Neural-network predictions for known or invented materials (not first-principles results):

rhombohedral Sc₄NbS₈ in R-3m, neutral missing Sc atom, μ_Sc at the Sc-rich limit / ML-r²SCAN / formation energy 5.82 eV
tetragonal ZrAg₂ in I4/mmm, neutral missing Ag atom, μ_Ag at the Ag-rich limit / ML-r²SCAN / formation energy 1.20 eV
rhombohedral Zn₃WO₆ in R3, neutral missing O atom, μ_O at the O-rich limit / ML-r²SCAN / formation energy 4.69 eV
tetragonal BaAu₃GaS₄ in I4₁/acd, neutral missing Ga atom, μ_Ga at the Ga-rich limit / ML-r²SCAN / formation energy 4.25 eV
tetragonal Sc₃Ti₃Ni₈P₈ in P4/nmm, neutral missing Sc atom, μ_Sc at the Sc-rich limit / ML-r2SCAN+rVV10 / formation energy 3.59 eV
tetragonal Ba₅Mg₄Zn in P4/mmm, neutral missing Zn atom, μ_Zn at the Zn-rich limit / ML-r²SCAN / formation energy 0.34 eV
monoclinic Sr₂LaScSe₅ in P2, neutral missing Sc atom, μ_Sc at the Sc-rich limit / ML-r2SCAN+rVV10 / formation energy 7.65 eV
Zr2NiPt3Si4 in P-4m2, neutral Pt vacancy, Pt-rich / ML-r²SCAN / formation energy 2.26 eV
Pm2Ni3FeGe4 in P-3m1, neutral Ge vacancy, Ge-rich / ML-r²SCAN / formation energy 1.95 eV
tetragonal Y₅ON₄ in I4/m, neutral missing O atom, μ_O at the O-rich limit / ML-r²SCAN / formation energy 6.60 eV
orthorhombic Pr₃Rh₆Sb₅ in Pmmn, neutral missing Rh atom, μ_Rh at the Rh-rich limit / ML-r²SCAN / formation energy 0.60 eV
SrMg2GaGe in I4mm, neutral Ge vacancy, Ge-rich / ML-r²SCAN / formation energy 2.28 eV
tetragonal Mg₂HgCdS₄ in I-42m, neutral missing S atom, μ_S at the S-rich limit / ML-r²SCAN / formation energy 2.52 eV
tetragonal FeZn₂ in I4₁/amd, neutral missing Fe atom, μ_Fe at the Fe-rich limit / ML-r²SCAN / formation energy 0.85 eV
orthorhombic CaCu₂N₃ in Pmc2₁, neutral missing Cu atom, μ_Cu at the Cu-rich limit / ML-r²SCAN / formation energy 0.59 eV
triclinic ErPSe₄ in P-1, neutral missing Er atom, μ_Er at the Er-rich limit / ML-r²SCAN / formation energy 7.67 eV
HgGa2Se3 in P21/m, neutral Hg vacancy, Hg-rich / ML-r2SCAN+rVV10 / formation energy 0.88 eV
Cr2AlS in R3, neutral S vacancy, S-rich / ML-r²SCAN / formation energy 2.98 eV
triclinic Cu₃(AsO₄)₂ in P-1, neutral missing O atom, μ_O at the O-rich limit / ML-r²SCAN / formation energy 2.02 eV
tetragonal CsCd₂AlS₄ in I-42m, neutral missing S atom, μ_S at the S-rich limit / ML-r²SCAN / formation energy 3.13 eV
rhombohedral PuCCa₂ in R-3c, neutral missing Ca atom, μ_Ca at the Ca-rich limit / ML-r²SCAN / formation energy 1.85 eV
monoclinic As₂H₆CaN₈O₄ in C2/c, neutral missing Ca atom, μ_Ca at the Ca-rich limit / ML-r2SCAN+rVV10 / formation energy 10.60 eV
BaSiO3 in P212121, neutral Ba vacancy, Ba-rich / ML-r²SCAN / formation energy 11.02 eV
orthorhombic MgGa₂SiC₄ in Pmn2₁, neutral missing C atom, μ_C at the C-rich limit / ML-r²SCAN / formation energy 1.77 eV